Estimated by a model fitted to DFT

{"formula": "cubic BAs", "sg": "F-43m", "case": "Na on B's site next to Zr on B's site", "xc": "ML-hybrid DFT (HSE06)", "binding energy (positive if they attract) (Fermi level at mid-gap) [eV]": 0.91}
{"formula": "monoclinic zirconium(IV) oxide", "case": "complex of Ca on the Zr site and the O self-interstitial (Ca_Zr–O_i)", "xc": "estimated hybrid DFT (HSE06)", "binding energy (positive if they attract) (Ca_Zr(-2) + O_i(-2) → Ca_Zr–O_i(-4)) [eV]": -0.32}
{"formula": "zinc-blende indium monophosphide", "case": "complex of Al on the In site and Ta on the In site (AlIn–TaIn)", "xc": "ML-estimated hybrid DFT (HSE06)", "remark": "shallow levels aren't counted", "transition level above valence band (+2/+1) [eV]": 0.97}
{"formula": "wurtzite gallium mononitride", "sg": "P63mc, no. 186", "case": "complex of In on the Ga site and Nb on the Ga site (InGa–NbGa)", "xc": "ML-predicted hybrid DFT (HSE06)", "remark": "shallow levels aren't counted", "transition level below conduction band (+1/0) [eV]": 0.48}
{"formula": "corundum (aluminum(III) oxide)", "case": "complex of Lu on the Al site and Mg on the Al site (LuAl–MgAl)", "xc": "estimated hybrid DFT (HSE06)", "binding energy (positive if they attract) (Lu_Al(+1) + Mg_Al(+1) → Lu_Al–Mg_Al(+2)) [eV]": 0.17}
{"formula": "C", "sg": "Fd-3m", "case": "O on C's site next to interstitial Cu", "xc": "ML-predicted hybrid DFT (HSE06)", "remark": "shallow levels aren't counted", "transition level above valence band (+1/0) [eV]": 2.06}
{"formula": "zinc-blende gallium monoarsenide", "sg": "F-43m, no. 216", "case": "complex of O on the As site and Li at an interstitial site (O_As–Li_i)", "xc": "estimated hybrid DFT (HSE06)", "remark": "shallow levels aren't counted", "transition level above valence band (+2/0) [eV]": 0.46}
{"formula": "diamond cubic elemental silicon", "case": "complex of a substitutional Al atom and a substitutional Au atom (AlSi–AuSi)", "xc": "estimated hybrid DFT (HSE06)", "binding energy (positive if they attract) (Al_Si(-1) + Au_Si(+1) → Al_Si–Au_Si(0)) [eV]": 1.14}
{"formula": "3C-SiC", "sg": "F-43m", "case": "Ge on Si's site next to Pd on Si's site", "xc": "ML-hybrid DFT (HSE06)", "remark": "shallow levels aren't counted", "transition level above valence band (0/-1) [eV]": 0.99}
{"formula": "2H-MoS2", "sg": "P63/mmc", "case": "Cu on Mo's site next to Ti on Mo's site", "xc": "estimated hybrid DFT (HSE06)", "binding energy (positive if they attract) (Cu_Mo(-1) + Ti_Mo(-2) → Cu_Mo–Ti_Mo(-3)) [eV]": -0.35}
{"formula": "InGaZnO4", "sg": "P2/m", "case": "Ga on In's site next to a vacancy of O, an ordered alloy", "xc": "surrogate hybrid DFT (HSE06)", "binding energy (positive if they attract) (Fermi level at mid-gap) [eV]": 0.16}
{"formula": "rhombohedral lanthanum aluminium oxide", "sg": "R-3c, no. 167", "case": "complex of C on the O site and Ca on the La site (CO–CaLa)", "xc": "estimated hybrid DFT (HSE06)", "remark": "shallow levels aren't counted", "transition level below conduction band (-1/-2) [eV]": 2.14}